Neither calculated nor measured, every value below is a machine-learned model's estimate of what the named method would find. Some random noise has been added.

For the V_S defect and the Si-on-S substitution in adjacent positions in the monolayer MoS2 lattice, we find the surrogate HSE06 neutral-pair binding energy to be 1.6 eV.
Here the neutral-state binding energy for the first-neighbour pair formed by one Te atom in place of a host As atom and an interstitial Pd atom in zinc-blende BAs is given by surrogate HSE06 as about 0.7 eV.
Applied to the Au(001)/GeO2(100) (rutile structure) stack with 4.0e14 Cl atoms per square centimetre between the layers (remark: not checked against measurements), surrogate r2SCAN gives the relaxed film-substrate work of separation as about 0.11 J/m².
Next is a single As atom replacing P and N at a site normally held by P side by side in InP (F-43m), where surrogate HSE06 puts the binding energy (neutral pair relative to its separate neutral parts, positive if bound) at 0.6 eV.
The value we adopt for the surrogate r2SCAN interface segregation energy of one Li atom in an interstitial position sitting between the Er3Si5 (AlB2 type with ordered vacancies) film and the Ge(110) surface (remark: an idealized interface) is -0.8 eV.
The relaxed work of separation (impurity left on the energetically preferred surface) that surrogate r2SCAN assigns to the Au(111)/Mo-ended CuAl2-type Mo2B(001) stack with C at a coverage of 1/4 ML between the layers (remark: not checked against measurements) is about 2.0 J/m2.
Surrogate HSE06 | Se at a site normally held by C immediately neighbouring an extra Ta atom between lattice sites in SiC (P63mc) | neutral-pair binding energy | -0.02 eV
[surrogate HSE06] The association energy (energy released on pairing, with all species neutral) for the first-neighbour pair formed by H substituting for N and an extra Nb atom between lattice sites in β-Si3N4 is 2.8 eV.
The entry for an overlayer of In(101) on B-ended CuAl2-type Mo2B(001) with O at a coverage of 1.05 ML at the buried interface (remark: not checked against measurements) records the surrogate r2SCAN relaxed separation energy per unit area as 0.5 J/m².
Estimated binding energy (drop in energy from two distant neutral defects to one neutral pair) for the 1NN complex of substitutional S on the Ge site with interstitial Nb in germanium (surrogate HSE06): 1.8 eV.
Surrogate HSE06 puts the total binding energy (neutral cluster relative to all its separate neutral parts, positive if bound) for a vacancy decorated with two B and two C on adjacent substitutional sites in Si (Fd-3m) at 2.6 eV.
Result for a vacant O site with Re occupying one Si site as its nearest neighbour in orthorhombic Si2N2O, surrogate HSE06 level, neutral binding energy (referenced to the two isolated neutral defects, positive if pairing is favoured): 3.38 eV.
The complex binding energy (sum of the two neutral formation energies minus that of the neutral pair) obtained with surrogate HSE06 for substitutional Na on the Si site and an extra S atom between lattice sites on neighbouring sites in SiGe is 2.48 eV.
With surrogate r2SCAN+rVV10, the separation energy per unit area (after relaxation, impurity kept on the side that minimizes the energy) for Cd(0001) bonded to B-ended aluminium diboride-type NbB2(0001) with 8.6 atoms/nm² of C in between (remark: this method has passed no lab check, and failed one on pairs that react) is about 1.06 J/m².
